Crystal, Method, Remark, Energy of formation from the elements [eV per atom]
amorphous Lu58Ga42 oxide, ML-r2SCAN+rVV10, a learned potential made the glass, -3.00
amorphous Ta22Ge24Si54, ML-r2SCAN+rVV10, a learned potential made the glass, 0.09
a-Ge0.31Te0.35S0.34, ML-r2SCAN+rVV10, a learned potential made the glass, -0.11
a-Ge0.06Te0.09Se0.85, ML-r2SCAN+rVV10, a learned potential made the glass, 0.05
a-P0.88Si0.12O2.44, ML-r2SCAN+rVV10, a learned potential made the glass, -2.28
a-Zr0.67Hf0.16Y0.13Ti0.04O1.935, ML-r2SCAN+rVV10, a learned potential made the glass, -3.71
a-Ge0.32Sb0.17Se0.27S0.24, ML-r2SCAN+rVV10, a learned potential made the glass, -0.14
a-As0.31Sb0.12B0.12S0.45, ML-r2SCAN+rVV10, a learned potential made the glass, -0.22
a-Si0.58Zn0.19Li0.17Ca0.06O1.495, ML-r2SCAN+rVV10, a learned potential made the glass, -2.72
Co0.62Si0.38 amorphous alloy (2.116 g/cm3), ML-r2SCAN+rVV10, a learned potential made the glass, -0.09
amorphous Si44Al44P12 oxide, ML-r2SCAN+rVV10, a learned potential made the glass, -2.97
a-Si0.62Ba0.23B0.15O1.695, ML-r2SCAN+rVV10, a learned potential made the glass, -3.01